Estimates, from a fitted model

Columns: ML-estimated fundamental band gap [electron-volts]; ML-estimated thermal conductivity [W/m·K]; ML-estimated Debye temperature [K]; ML-estimated modulus of compression [GPa]
In0.9Ga0.1Sb | 0.24 5.7 210 48.0
VHO2 | 1.52 8.2 592 131
Ag1.98Cu0.02In2GeSe6 | 1.53 0.63 179 35.8
Ba0.03Eu2.97Ag2Sn2S8 | 2.02 0.82 219 46.7
Zn2TbCu2.95Ni0.05O6.85 | 1.62 3.39 405 133
La0.9Sc0.1H3 (space group Fm-3m, no. 225) | 1.92 3.51 405 68
Ba2SrWO6 | 3.65 1.56 304 112
ScAgS2 | 2.07 1.37 264 69